Crystal; Theory; Remark; Electron barrier [eV]
Pm-3m ThRh3(110) on Fd-3m C(111), fit 4; ML-r2SCAN+rVV10 with HSE06 band edges; this method failed a lab check; 4.23
cubic BN (110) with a cubic LaMg2 (110) overlayer; ML-r2SCAN+rVV10 with HSE06 band edges; this method failed a lab check; 2.60
β-BaO2H2 (001) with a monoclinic Ni3Sn4 (100) overlayer; ML-r2SCAN+rVV10 with HSE06 band edges; this method failed a lab check; 2.57
monoclinic YTaO4 (010) with a γ′-Cu3Al (021) overlayer; ML-r2SCAN+rVV10 with HSE06 band edges; this method failed a lab check; 0.77
hexagonal InGaO3 (0001) with a D03 LaMg3 (110) overlayer; ML-r2SCAN+rVV10 with HSE06 band edges; this method failed a lab check; -0.48
cation-ordered rock-salt Li3NbO4 (110) with a cubic TaN (100) overlayer; ML-r2SCAN+rVV10 with HSE06 band edges; this method failed a lab check; 0.67
Pm-3m ScPt3(110) on R-3 CaPdF6(01-12); ML-r2SCAN+rVV10 with HSE06 band edges; this method failed a lab check; 0.78
hexagonal LaSeF (10-10) with a hexagonal Ti2AlC (0001) overlayer; ML-r2SCAN+rVV10 with HSE06 band edges; this method failed a lab check; 0.23
Fm-3m TiN(100) on Pnma Sr3SiO(100); ML-r2SCAN+rVV10 with HSE06 band edges; this method failed a lab check; 0.83
cubic SrO (100) with a η′-Cu6Sn5 (110) overlayer, lattice match 2; ML-r2SCAN+rVV10 with HSE06 band edges; this method failed a lab check; 1.98
tetragonal BaAu2O4 (110) with a cubic TiIr3 (110) overlayer; ML-r2SCAN+rVV10 with HSE06 band edges; this method failed a lab check; 1.18
cubic GeTe (110) with a NaCl-type HoAs (100) overlayer; ML-r2SCAN+rVV10 with HSE06 band edges; "this method failed a lab check; 4f levels left out"; 0.32
R-3m Sb(0001) on Cmcm SnSe(010); ML-r2SCAN+rVV10 with HSE06 band edges; this method failed a lab check; 0.23
P63/mmc NiAs(10-10) on I4/mmm SnF4(001); ML-r2SCAN+rVV10 with HSE06 band edges; this method failed a lab check; 0.05
Cmcm Nb2B3(010) on P-421m AgYTe2(001); ML-r2SCAN+rVV10 with HSE06 band edges; this method failed a lab check; 0.33
hexagonal ZnO (10-10) with a hexagonal NbSe2 (0001) overlayer; ML-r2SCAN+rVV10 with HSE06 band edges; this method failed a lab check; 1.32
I41/amd YSi2(103) on Fm-3m CaO(100); ML-r2SCAN+rVV10 with HSE06 band edges; this method failed a lab check; 1.87
Pm-3m SrTl(100) on C2221 Y3TaO7(100); ML-r2SCAN+rVV10 with HSE06 band edges; this method failed a lab check; 0.51
Pmmn Cu3Al(021) on P63/mmc Zr2N2S(0001); ML-r2SCAN+rVV10 with HSE06 band edges; this method failed a lab check; -0.10
rhombohedral Al2O3 (0001) with a D88 Ti5Si3 (10-10) overlayer; ML-r2SCAN+rVV10 with HSE06 band edges; this method failed a lab check; 3.12
Fm-3m YSe(100) on P4/nmm BaHfN2(001); ML-r2SCAN+rVV10 with HSE06 band edges; this method failed a lab check; 0.25
orthorhombic RuSb2 (110) with a fcc Rh (110) overlayer; ML-r2SCAN+rVV10 with HSE06 band edges; this method failed a lab check; -0.03
orthorhombic PbCl2 (001) with an anti-ThCr2Si2-type La2BiO2 (103) overlayer; ML-r2SCAN+rVV10 with HSE06 band edges; this method failed a lab check; 0.60
β-K2SO4 (100) with an orthorhombic Ru2Si (010) overlayer; ML-r2SCAN+rVV10 with HSE06 band edges; this method failed a lab check; 3.61
rhombohedral BaTiO3 (11-20) with a C15 PrMg2 (111) overlayer; ML-r2SCAN+rVV10 with HSE06 band edges; "this method failed a lab check; 4f levels left out"; 0.20
hexagonal LaSeF (10-10) with a cubic YMg (100) overlayer; ML-r2SCAN+rVV10 with HSE06 band edges; this method failed a lab check; -0.05
tetragonal Ga2AsP (100) [zincblende (110)] with a hexagonal PtSb (10-10) overlayer; ML-r2SCAN+rVV10 with HSE06 band edges; this method failed a lab check; 1.23
Fm-3m Pd(100) on Cccm SrGa2Te4(110), fit 2; ML-r2SCAN+rVV10 with HSE06 band edges; this method failed a lab check; 0.24
Fm-3m CoSi2(110) on R-3m RbYS2(10-14); ML-r2SCAN+rVV10 with HSE06 band edges; this method failed a lab check; 1.26
orthorhombic PtO2 (100) with a rutile RuO2 (110) overlayer; ML-r2SCAN+rVV10 with HSE06 band edges; this method failed a lab check; 0.97
rhombohedral Sb2TeSe2 (0001) with a NaCl-type NdTe (100) overlayer; ML-r2SCAN+rVV10 with HSE06 band edges; "this method failed a lab check; 4f levels left out"; -0.37
orthorhombic GeSe (100) with a bcc Mo (100) overlayer; ML-r2SCAN+rVV10 with HSE06 band edges; this method failed a lab check; 0.33